Compound; Symmetry; Case; Functional; Remark; Result
Rh(001) on TiB(210) (FeB structure); -; -; ML-r2SCAN+rVV10; this method failed a lab check; work of separation 5.47 J/m²
CNAS (Ca3Al3NbSi2O14); -; lithium incorporated on the calcium sublattice; ML-HSE06; further charges may be stable; transition level above valence band (+1/0) 0.28 eV
H8 Li6 Ru1; Fm-3m; T = 300 K; ML-r2SCAN+rVV10; -; isotopically pure lattice thermal conductivity 5.6 W/(m K)
Cu2 Er8 S3 Te3(11-20) surface; P-31m; -; ML-r2SCAN; -; work function 3.13 eV
a-Hf0.45Si0.43Al0.12O1.94; -; -; ML-r2SCAN with HSE06's shift; "a learned potential made the glass; this method failed a lab check"; estimated Tauc gap 5.97 eV
Hf1 Li1 Te6 Zr2(11-20) surface; P-3m1; -; ML-r2SCAN+rVV10; -; surface energy 0.58 J/m²
Mn1 Rh6 Zn5; Cmmm; -; ML-r2SCAN; -; plasma frequency 4.06 eV
HfRu electrode on Al2O3, with 2 interfacial O atoms per nm²; -; -; ML-r2SCAN; a learned potential made the glass; unrelaxed work of separation 3.25 J/m²